Estimated by a model fitted to DFT

TbTe(100) (Fm3̄m)/BaAl₂O₄(0001) (P6₃22) stack by ML-predicted r2SCAN+rVV10 (remark: this method failed a lab check: work of separation) → W_sep 1.04 J/m^2
TiB₂(101̄1) (P6/mmm)/Sr₂Ge(010) (Pnma) stack by ML-predicted r2SCAN+rVV10 (remark: this method failed a lab check: work of separation) → W_sep 1.77 J/m^2
Fm-3m BaS(100) on F-43m InSb(100) by ML-predicted r2SCAN+rVV10 → W_sep 0.61 J/m^2
CuSe₂(010) (Pnnm)/Nb₃Te₄(101̄0) (P6₃/m) stack by ML-predicted r2SCAN+rVV10 → W_sep 1.18 J/m^2
Cr₂AlC(0001) (P6₃/mmc)/SrCuAs(0001) (P6₃/mmc) stack by ML-predicted r2SCAN+rVV10 (remark: this method failed a lab check: work of separation) → W_sep 1.21 J/m^2
TiN(100) (Fm3̄m)/Ti₉Se₂(010) (Pbam) stack by ML-predicted r2SCAN+rVV10 → W_sep 2.07 J/m^2
TiAl(101)/TiAl-ended Ti₃AlC(001) interface by ML-predicted r2SCAN+rVV10 (remark: this method has passed no lab check, and failed one on pairs that react) → W_sep 3.11 J/m^2
F-43m InSb(110) on R-3m CaCN2(01-12) by ML-predicted r2SCAN+rVV10 → W_sep 0.3 J/m^2
AgMg(110)/β-gallia-structured Ga₂O₃(010) interface by ML-predicted r2SCAN+rVV10 (remark: this method failed a lab check: a work of adhesion's change between two substrates) → W_sep 2.29 J/m^2
FeNi₃(111) (Pm3̄m)/Pb₂ZrTiO₆(110) (I4mm) [perovskite (100)] stack by ML-predicted r2SCAN+rVV10 (remark: this method failed a lab check: work of separation) → W_sep 1.43 J/m^2
Nb₅Te₄(110) (I4/m)/Au(100) (Fm3̄m) stack by ML-predicted r2SCAN+rVV10 → W_sep 1.34 J/m^2
In(001) (I4/mmm)/HfMo₂(100) (Fd3̄m) stack by ML-predicted r2SCAN+rVV10 → W_sep 3.13 J/m^2
Zr₃Te(110) (I4̄)/NiGe(001) (Pnma) stack by ML-predicted r2SCAN+rVV10 → W_sep 4.16 J/m^2
Pm-3m Ba3SnO(110) on Fm-3m Mg2Si(110) by ML-predicted r2SCAN+rVV10 (remark: this method failed a lab check: work of separation) → W_sep 0.8 J/m^2
CuPd(110)/baddeleyite-structured HfO₂(111) interface by ML-predicted r2SCAN+rVV10 (remark: this method failed a lab check: a work of adhesion's change between two substrates) → W_sep 1.21 J/m^2
P63/mmc Hf(10-10) on Fd-3m HfMo2(110) by ML-predicted r2SCAN+rVV10 → W_sep 4.48 J/m^2
MnIr(110) (P4/mmm)/SiTe₂(0001) (P3̄m1) stack by ML-predicted r2SCAN+rVV10 → W_sep 2.2 J/m^2
SiO₂(101̄0) (P3₂21)/LuVO₄(110) (I4₁/amd) stack by ML-predicted r2SCAN+rVV10 → W_sep 2.05 J/m^2
MnAl(201) (P4/mmm)/Cu(111) (Fm3̄m) stack by ML-predicted r2SCAN+rVV10 → W_sep 2.81 J/m^2
LaTe(100) (Fm3̄m)/FeSi(110) (P2₁3) stack by ML-predicted r2SCAN+rVV10 (remark: this method failed a lab check: work of separation) → W_sep 1.97 J/m^2
C2/c Al2Ge2O7(110) on Immm Na2PtO2(011) by ML-predicted r2SCAN+rVV10 → W_sep 1.69 J/m^2
BaNb₄O₆(001) (P4/mmm)/ThGe(100) (Fm3̄m) stack by ML-predicted r2SCAN+rVV10 → W_sep 2.12 J/m^2
ZnS(110) (F4̄3m)/TiO₂(101) (I4₁/amd) stack by ML-predicted r2SCAN+rVV10 → W_sep 0.96 J/m^2
C2/m TaTe2(20-1) on Pbcm PbO(100) by ML-predicted r2SCAN+rVV10 (remark: this method failed a lab check: work of separation) → W_sep 0.33 J/m^2
PdSi(111) (Pnma)/RuB₂(110) (Pmmn) stack by ML-predicted r2SCAN+rVV10 → W_sep 3.11 J/m^2
Sr(101̄1) (P6₃/mmc)/V₃B₄(001) (Immm) stack by ML-predicted r2SCAN+rVV10 → W_sep 1.48 J/m^2
LuMg(111) (Pm3̄m)/4H SiC(101̄0) stack by ML-predicted r2SCAN+rVV10 (remark: this method failed a lab check: work of separation) → W_sep 3.39 J/m^2
I41md NbP(001) on Pnma MoO3(100) by ML-predicted r2SCAN+rVV10 (remark: this method failed a lab check: work of separation) → W_sep 2.55 J/m^2
ErMg(110) (Pm3̄m)/TaN(101̄0) (P6̄2m) stack by ML-predicted r2SCAN+rVV10 → W_sep 3.95 J/m^2
Ta₂AlC(0001) (P6₃/mmc)/MgSiN₂(010) (Pna2₁) stack by ML-predicted r2SCAN+rVV10 (remark: this method failed a lab check: work of separation) → W_sep 2.97 J/m^2
P4/mcc NbTe4(110) on I4/mmm Ba2PbO4(110) by ML-predicted r2SCAN+rVV10 (remark: this method failed a lab check: work of separation) → W_sep 0.45 J/m^2
Fddd TiSi2(111) on P63/mcm Hf5Si3(10-11) by ML-predicted r2SCAN+rVV10 → W_sep 3.46 J/m^2